Surrogate-model predictions

| compound | symmetry | system | theory | result |
|---|---|---|---|---|
| monoclinic HfO2 | - | Co_i-Li_i pair | ML-HSE06 | binding energy (positive if they attract) (Co_i(+3) + Li_i(+1) → Co_i–Li_i(+4)) -0.42 eV |
| SiC | P63mc | Mn_i^0, 4H | surrogate r2SCAN | migration barrier 2.42 eV |